# Predictions of a model fitted to DFT for real and hypothetical materials

Formula; Functional; Remark; Tensile modulus [GPa]
amorphous In53W19Si19Ge9 oxide; ML-r2SCAN+rVV10; a learned potential made the glass; 77
melt-quenched amorphous Sr52H32N16 (mass density 1.954 g cm⁻³); ML-r2SCAN+rVV10; a learned potential made the glass; 33.9
melt-quenched amorphous Ga0.63Zr0.3Sc0.07O0.82N0.55; ML-r2SCAN+rVV10; a learned potential made the glass; 131
melt-quenched amorphous TiO2–HfO2–BaO (75 mol% TiO2, 20 mol% HfO2, 5 mol% BaO); ML-r2SCAN+rVV10; a learned potential made the glass; 121
amorphous Hf70B18P12; ML-r2SCAN meta-GGA; "a learned potential made the glass; the modulus is about 15% above a fully relaxed glass's"; 136
melt-quenched amorphous WO3–Nb2O5–Sc2O3–ZrO2 (75 mol% WO3, 11.9 mol% Nb2O5, 7.1 mol% Sc2O3, 6 mol% ZrO2); ML-r2SCAN+rVV10; a learned potential made the glass; 43.7
amorphous La74Ni21Al5; ML-r2SCAN meta-GGA; "a learned potential made the glass; the modulus is about 15% above a fully relaxed glass's"; 30.2
melt-quenched amorphous Hf0.83Lu0.17O0.77N0.77; ML-r2SCAN+rVV10; a learned potential made the glass; 157
melt-quenched amorphous SiO2–Y2O3 (71 mol% SiO2, 29 mol% Y2O3); ML-r2SCAN+rVV10; a learned potential made the glass; 90
melt-quenched amorphous In41Se30Ge29; ML-r2SCAN+rVV10; a learned potential made the glass; 45.9
melt-quenched amorphous Si0.55Al0.35Ca0.1O1.36N0.24; ML-r2SCAN+rVV10; a learned potential made the glass; 106
melt-quenched amorphous Te44Ge38S18; ML-r2SCAN+rVV10; a learned potential made the glass; 24.3